# A fitted model's guesses (not first-principles results)

Calculations on triclinic ordered K0.5Rb0.5AlBr2F2 (P1) with ML-DFT-r2SCAN yield an effective hole mass of 5.0 m_0.

With ML-DFT-r2SCAN, we obtain for Sr2CaUO6 (P21/c) an effective hole mass of 3.9 m_0.

With ML-DFT-r2SCAN, we obtain for ZnIn4Se5 (P-3m1) an effective hole mass of 0.50 m_0.

Calculations on triclinic N9H8O4S (P-1) with ML-r2SCAN+rVV10 yield an effective hole mass of 12.6 m_0.

Calculations on rhombohedral K2TcBr6 (R-3) with ML-r2SCAN+rVV10, without spin-orbit coupling, averaged at 300 K, over all directions yield a direction-averaged hole mass of 2.46 m_0.

Calculations on Cs4RhPb3O11 (P-1) with ML-DFT-r2SCAN yield an effective hole mass of 12.5 m_0.

With ML-r2SCAN+rVV10, we obtain for triclinic CsCaLaCuAgTe4 (P-1) an effective hole mass of 0.73 m_0.

Calculations on monoclinic NbV7O8 (C2/m) with ML-r2SCAN+U yield an effective hole mass of 4.2 m_0.

Calculations on tetragonal Zn2SnS2Cl4 (P42/nmc) with ML-r2SCAN+rVV10 yield an effective hole mass of 1.72 m_0.

Calculations on triclinic CsCdTaO4 (P-1) with ML-DFT-r2SCAN yield an effective hole mass of 7.5 m_0.

With ML-DFT-r2SCAN, we obtain for Ta2NbO7F (Imm2) an effective hole mass of 2.38 m_0.

Calculations on orthorhombic RbTaNb2O8 (Cmmm) with ML-r2SCAN+rVV10 yield an effective hole mass of 2.61 m_0.

Calculations on RbAg2IBr2 (P21/m) with ML-r2SCAN+rVV10 yield an effective hole mass of 1.92 m_0.

With ML-DFT-r2SCAN, we obtain for rhombohedral Pb2SrCr2O8 (R-3m) an effective hole mass of 2.36 m_0.

Calculations on Tl2NiGeO5 (P21) with ML-DFT-r2SCAN yield an effective hole mass of 2.77 m_0.

With ML-DFT-r2SCAN, we obtain for rhombohedral Mg2Sc3AlS8 (R-3m) an effective hole mass of 1.17 m_0.

Calculations on orthorhombic Y3BS6 (Cmc21) with ML-r2SCAN+rVV10 yield an effective hole mass of 0.96 m_0.

Calculations on rhombohedral K8CuHgAs4 (R-3m) with ML-r2SCAN+rVV10 yield an effective hole mass of 4.5 m_0.

With ML-r2SCAN+U, we obtain for triclinic copper(II) titanate (P1) an effective hole mass of 6.2 m_0.

Calculations on Cu2HfSeS2 (C2/m) with ML-DFT-r2SCAN yield an effective hole mass of 0.83 m_0.

Calculations on triclinic CsInGa3AgF15 (P-1) with ML-DFT-r2SCAN yield an effective hole mass of 17.6 m_0.

Calculations on Zn14NiMnO16 (P4/mmm) with ML-r2SCAN+U yield an effective hole mass of 2.41 m_0.

Calculations on NaCuPS3 (C2/m) with ML-r2SCAN+rVV10 yield an effective hole mass of 1.73 m_0.

With ML-DFT-r2SCAN, we obtain for baddeleyite-type lutetium oxide fluoride an effective hole mass of 2.61 m_0.